Estimates, from a fitted model

# ML-estimated static dielectric constant ε_s; ML-estimated Debye temperature [kelvin]; ML-estimated band gap energy [electron-volts]; ML-estimated dielectric constant ε_∞
Tm2Si0.12Sn1.88O7 = 19, 497, 4.92, 3.86
B0.04Si0.96 = 12, 598, 0.98, 12.1
RbNbSi2O7 = 9, 448, 4.53, 2.96
Ba1.9Ce0.018HoNbZn0.1O6.036 (Fm-3m) = 38, 426, 3.82, 4.45
Dy0.4Ca0.6MnO3 = 26, 571, 1.48, 6.2
MnTe2O4 (Fd-3m) = 11, 257, 2.98, 4.16
Li2ZnTiO4 = 11, 545, 4.07, 3.62
Al0.87In0.13N = 10, 788, 4.71, 4.40
CaSnGeSe5 = 19, 199, 1.52, 7.7
BaLa2Nb2O9 = 52, 387, 3.88, 4.64
Ge3Bi2Te9 = 56, 163, 0.31, 23.6
Ca4AsLi3O10 (Cm, no. 8) = 11, 517, 4.86, 3.08
KTaSiO5 = 24, 443, 4.56, 3.28
AuBrO = 9, 157, 1.30, 7.2
MgSiTeO6 = 9, 606, 4.98, 3.09
GdTiTaS6 = 40, 275, 0.79, 10.9
Ba1.92Cu0.004Nd0.036Ce0.04MgGe2O7 = 9, 372, 4.81, 2.85
NaCsWO4 = 6.3, 211, 5.12, 2.72
Nd2AlO4 = 20, 447, 4.81, 4.33
K6In2C5O11 = 7.1, 298, 4.07, 2.64
Ba2NdTaO6 = 39, 355, 4.36, 4.35
BeAlSi0.9Ge0.1O5H = 6.6, 832, 7.80, 2.72
Rb2P2S6 = 7.3, 172, 2.88, 3.87
Ag2AsHO4 = 8, 200, 2.60, 3.43